Estimates from a network trained on simulations for real and hypothetical materials:

Within an ML model of a dielectric-dependent hybrid with spin–orbit coupling, a β-Ga₁.₅In₀.₅O₃/β-Ga₀.₇₅Al₁.₂₅O₃ heterostructure (substrate: β-Al₀.₂₅Ga₁.₇₅O₃(010)) (remark: this method failed a lab check) is found to have an electron barrier from the first layer into the second of 1.83 eV.